At the ML-DFT-HSE06 level, AuAs₂ (Pbcn, orthorhombic) shows a predicted E_g of 0.00 eV.
According to ML-DFT-HSE06, Ni₂V₅Ga (R-3m, rhombohedral) has a predicted E_g of 0.00 eV.
At the ML-DFT-HSE06 level, Cs2CoI4 (Pnma) shows a predicted E_g of 3.46 eV.
At the ML-DFT-HSE06 level, Ca₂ScTaN₄ (P2/c, monoclinic) shows a predicted E_g of 1.26 eV.
At the ML-DFT-HSE06 level, ScAgW₂S₈ (I-4, tetragonal) shows a predicted E_g of 1.49 eV.
According to ML-DFT-HSE06, K₂NpVO₆ (P2₁/c, monoclinic) has a predicted E_g of 2.55 eV.
At the ML-DFT-HSE06 level, SiMo₁₇Se₃₆ (P-6m2, hexagonal) shows a predicted E_g of 0.06 eV.
At the ML-DFT-HSE06 level, TcZrP2O7 (P21/c) shows a predicted E_g of 2.44 eV.
At the ML-DFT-HSE06 level, Sr₈SbP₄ (C2/m, monoclinic) shows a predicted E_g of 0.00 eV.
According to ML-DFT-HSE06, K₂CuGeAuS₇ (P2/c, monoclinic) has a predicted E_g of 2.24 eV.
At the ML-DFT-HSE06 level, C4H4IN3 (Cmce) shows a predicted E_g of 3.64 eV.
According to ML-DFT-HSE06, Li₃InTe₃ (R3c, rhombohedral) has a predicted E_g of 2.16 eV.
According to ML-DD-r2SCANH with spin-orbit coupling, CaMgIn4Te8 (P1) has a predicted E_g of 2.05 eV.
At the ML-DFT-HSE06 level, CuMg30NbO32 (Pmmm) shows a predicted E_g of 1.91 eV.
According to ML-DFT-HSE06, cesium cadmium trichloride (CsCdCl₃) (Pnma, orthorhombic) has a predicted E_g of 4.92 eV.
According to ML-DFT-HSE06, Mg₃NiSn₂Se₈ (C2/m, monoclinic) has a predicted E_g of 1.03 eV.